amorphous Al₀.₈₂Ta₀.₁₈Ox by ML-DFT (r2SCAN) (remark: a learned potential made the glass) → ε_s 10.4
amorphous Ta₀.₆₂W₀.₃₂Ti₀.₀₆O₂.₆₃ by ML-DFT (r2SCAN) (remark: a learned potential made the glass) → ε_s 16.6
amorphous La47Hf37Zr16 oxynitride with 72% N by ML-DFT (r2SCAN) (remark: a learned potential made the glass) → ε_s 26.6
amorphous Al₀.₄₈Y₀.₂₈Si₀.₂₄O₁.₆₂ by ML-DFT (r2SCAN) (remark: a learned potential made the glass) → ε_s 9.8
amorphous Sr₀.₆₅Y₀.₃₅O₁.₁₈ by ML-DFT (r2SCAN) (remark: a learned potential made the glass) → ε_s 14.9
amorphous Al₀.₇₁Sr₀.₂₉O₁.₃₅ by ML-DFT (r2SCAN) (remark: a learned potential made the glass) → ε_s 9.5
amorphous Ge₀.₄₆Te₀.₃₉Se₀.₁₅ by ML-DFT (r2SCAN) (remark: a learned potential made the glass) → ε_s 27.8
amorphous In₀.₆Nb₀.₃₁Ga₀.₀₉O₁.₈₁ by ML-DFT (r2SCAN) (remark: a learned potential made the glass) → ε_s 18.4
amorphous Zn55In20Al20Zr5 oxide by ML-DFT (r2SCAN) (remark: a learned potential made the glass) → ε_s 13.1
amorphous H₀.₄₂La₀.₄N₀.₁₈ (2.139 g/cm3) by ML-DFT (r2SCAN) (remark: a learned potential made the glass) → ε_s 18.1
amorphous In69Ga21Sn10 oxide by ML-DFT (r2SCAN) (remark: a learned potential made the glass) → ε_s 15.3
amorphous Ba₀.₃₅Hf₀.₃₃Zr₀.₃₂O₁.₆₅ by ML-DFT (r2SCAN) (remark: a learned potential made the glass) → ε_s 17.1